{"formula": "RbCuPdSe5", "sg": "P2_1/m, monoclinic", "xc": "ML-r2SCAN", "vibrational free energy at 100 K [meV/atom]": 17}
{"formula": "NaBi(SeO4)2", "sg": "C2/m, monoclinic", "xc": "ML-r2SCAN", "vibrational free energy at 100 K [meV/atom]": 64}
{"formula": "Mn3PtO8", "sg": "R-3m, rhombohedral", "xc": "ML-r2SCAN+U+rVV10", "vibrational free energy at 100 K [meV/atom]": 79}
{"formula": "CuMnAsO6", "sg": "P-31c, trigonal", "xc": "ML-r2SCAN+U", "vibrational free energy at 100 K [meV/atom]": 76}
{"formula": "BaZnMnF6", "sg": "I-4, tetragonal", "xc": "ML-r2SCAN+U", "vibrational free energy at 100 K [meV/atom]": 37}
{"formula": "BiTl3O6", "sg": "C2/m, monoclinic", "xc": "ML-r2SCAN", "vibrational free energy at 100 K [meV/atom]": 40}
{"formula": "Ca3ZnIn", "sg": "Cmcm, orthorhombic", "xc": "ML-r2SCAN", "vibrational free energy at 100 K [meV/atom]": 15}
{"formula": "MgAl4Sb4S", "sg": "R3m", "xc": "ML-r2SCAN+rVV10", "vibrational free energy at 100 K [meV/atom]": 34}